This document contains no calculations or measurements, only machine-learned estimates of what each named method would give. Some random noise has been added.

ML-r2SCAN meta-GGA predicts the segregation energy (minimum dopant energy over interface sites minus its energy within the semiconductor) for the GdSi/Si(110) heterointerface hosting a substitutional Bi atom (remark: an idealized interface) to be -2.2 eV.
At the ML-r2SCAN meta-GGA level, the interface segregation energy for one Sn atom in place of a host Si atom placed at the RhSi-on-SiGe(110) interface (remark: an idealized interface) is about -0.6 eV.
If you need the minimum segregation energy (interface minus semiconductor interior, at the most favourable site) for an interface between Ta₂C and Si(001) containing a single Te atom replacing Si (remark: an idealized interface), ML-r2SCAN meta-GGA gives -1.9 eV.
For a system consisting of the Ni₃Ge/SiGe(001) heterointerface hosting interstitial Nb (remark: an idealized interface), the ML-r2SCAN meta-GGA segregation energy (negative when the best interface site is more stable than a site inside the semiconductor) is -2.3 eV.
Checked the ML-r2SCAN meta-GGA minimum segregation energy (interface minus semiconductor interior, at the most favourable site) for the a-TiZrO₄/Ge(001) interface with Zr at an interstitial site (remark: an idealized interface; a learned potential made the glass) and got about -4.29 eV.
Within ML-r2SCAN meta-GGA, the interfacial dopant segregation energy for Zn at an interstitial site at the ScRu (relaxed from COD 1523180)/Ge(001) interface (remark: an idealized interface) comes to about -2.50 eV.
